Estimated by a model fitted to DFT

formula, symmetry, system, theory, result
zircon (ZrSiO4), -, complex of P on the Si sublattice and S substituting for O at nearest-neighbour separation, ML-predicted HSE06, pair binding energy at total charge +5 -1.31 eV
monoclinic HfO2, -, Li atom at an interstitial site beside an O vacancy, surrogate HSE06, complex binding energy with E_F at the host's own trapped hole's level -0.17 eV
wurtzite GaN, -, C_Ga-P_Ga complex, ML-predicted HSE06, binding energy of the complex formed via C_Ga(+1) + P_Ga(+2) → C_Ga–P_Ga(+3) 0.07 eV
beta-Si3N4, -, nearest-neighbor pair of a Fe_i interstitial and an oxygen atom occupying a nitrogen site, ML-estimated HSE06, fixed-charge binding energy (q = +1) 0.49 eV
anatase TiO2, -, nearest-neighbour pair of an interstitial Fe atom and an interstitial C atom, estimated HSE06, binding energy (attraction positive) for C_i(-1) + Fe_i(+1) → C_i–Fe_i(0) 0.64 eV
α-quartz SiO2, P3221, one Al atom in place of a host Si atom with a single Fe atom replacing Si as its nearest neighbour, ML-HSE06, binding energy (positive if they attract) (Al_Si(-1) + Fe_Si(-1) → Al_Si–Fe_Si(-2)) -1.15 eV
alpha-Al2O3, R-3c, Fe on Al's site next to interstitial Cr, ML-estimated HSE06, binding energy of the +2 complex 0.41 eV
wurtzite AlN, P63mc, In_Al-N_i pair, estimated HSE06, stabilization energy of the pair in In_Al(0) + N_i(+2) → In_Al–N_i(+2) -0.07 eV
silicon, -, Ag on Si's site next to interstitial O, ML-HSE06, binding energy when E_F lies at the conduction band's bottom 0.48 eV
3C-SiC, -, Ge_Si substitutional defect immediately neighbouring the Cu_i defect, ML-predicted HSE06, "energy lowering upon pairing, Ge_Si(0) + Cu_i(+1) → Ge_Si–Cu_i(+1) 0.08 eV"
"SiGe, ordered as zinc blende (the real alloy is random)", -, single Bi atom replacing Ge next to an extra F atom between lattice sites, ML-estimated HSE06, "energy lowering upon pairing, Bi_Ge(+1) + F_i(-1) → Bi_Ge–F_i(0) 0.54 eV"
zinc-blende GaAs, F-43m, Y on the Ga sublattice in the first coordination shell of one Zn atom in place of a host Ga atom, estimated HSE06, binding energy with the Fermi level at mid-gap 0.03 eV